Surrogate-model predictions for known or invented materials (not first-principles results):

Q: What does ML-r²SCAN with HSE06 band edges give for a vanadium-on-Al antisite in AlVO4 (space group No. 60) (remark: further charges may be stable)?
A: The (0/−1) acceptor level above the valence band is 3.1 eV.

Q: What does ML-DFT (r2SCAN) give for crystalline CoYN2 on top of amorphous Al2O3 (remark: a learned potential made the glass; this method failed a lab check)?
A: The WF_eff is 3.7 eV.

Task: estimate the ML-RPBE result for the (111) facet of Mg5In8Sn (space group No. 69).
Answer: ΔE_H (RPBE) 0.3 eV

Task: estimate the ML-DFT (r2SCAN) result for Sr5AuP (space group P21/m).
Answer: formation energy per atom -0.7 eV atom⁻¹

Q: What does ML-r²SCAN and r²SCAN+rVV10 give for Rb3Mg2HgBi3Se9 (space group No. 194)?
A: The total (electronic + ionic) dielectric constant is 29.

Task: estimate the ML-DFT (r2SCAN) result for Rb2OSeCl4 (space group No. 63).
Answer: electronic contribution to the dielectric constant 3.0

Q: What does ML-DFT (r2SCAN) give for the (11-23) surface of Pt4GeAs7 (space group R3)?
A: The electron work function is 4.9 eV.

Task: estimate the ML-DFT (r2SCAN) result for amorphous Ta19.3Te10.8O69.9 (remark: a learned potential made the glass).
Answer: static relative permittivity 20

Task: estimate the ML-hybrid DFT (HSE06) result for Sr2ZnSb2 (space group No. 36).
Answer: estimated energy band gap 0.7 eV

Q: What does ML-DFT (r2SCAN) give for the (111) facet of Ti2Se (space group No. 69)?
A: The γ_surf is 1.2 J m-2.

Task: estimate the ML-DFT (r2SCAN) result for KLaP2S6 (space group No. 14) (remark: without LO-TO splitting).
Answer: highest phonon wavenumber at q = 0 (without LO–TO splitting) 625 1/cm

Task: estimate the ML-hybrid DFT (HSE06) result for the (101) facet of SrAu2S4 (space group No. 88) (from the bulk band edges).
Answer: E_vac − E_VBM 5.8 eV

Q: What does an ML model of a dielectric-dependent hybrid + SOC give for PbHf0.25Ge0.75O3/LaScO3 on PbHf0.75Ti0.25O3(001) (remark: this method failed a lab check)?
A: The valence band lineup (first layer measured from the second layer) is 0.7 eV.

Q: What does ML-r²SCAN+rVV10 give for amorphous AlAsSe (atomic ratio Al:As:Se = 9:32:59) (remark: a learned potential made the glass)?
A: The formation energy is -0.2 eV atom⁻¹.

Q: What does ML-hybrid DFT (HSE06) give for La4SnTe3 (space group No. 146)?
A: The estimated energy band gap is 0.0 eV.

Q: What does ML-r²SCAN+rVV10 with HSE06 band edges give for In(101) on top of SrF2(111)?
A: The electron barrier height is 3.1 eV.

Q: What does ML-DFT (r2SCAN) give for HfMoB2 (space group No. 38)?
A: The unscreened plasma frequency is 3.0 eV.

Q: What does ML-r²SCAN+rVV10 give for RbK2BiCl6 (space group No. 156)?
A: The K_0 is 16 GPa.

Q: What does ML-r²SCAN+rVV10 give for the (100) facet of Ca2HgSn (space group No. 63)?
A: The electron work function is 3.0 eV.

Task: estimate the ML-DFT (r2SCAN) result for a neutral vacant Ho site in L12 HoAl3 (under holmium-rich conditions).
Answer: formation energy E_f 3.0 eV

Task: estimate the ML-r²SCAN+rVV10 result for amorphous Si57Ag24B12La7 oxide (remark: a learned potential made the glass).
Answer: formation energy -2.6 eV atom⁻¹

Q: What does ML-GW (G0W0@HSE06) give for Ba2V3BiTeO13 (space group Pbca)?
A: The estimated energy band gap is 5.0 eV.

Q: What does ML-DFT (r2SCAN) give for Zn3In3Ga3Fe3Co2 (space group No. 6)?
A: The estimated energy band gap is 0.0 eV.

Q: What does ML-DFT (r2SCAN) give for Pd3ScO6 (space group No. 65)?
A: The formation energy per atom is -1.3 eV atom⁻¹.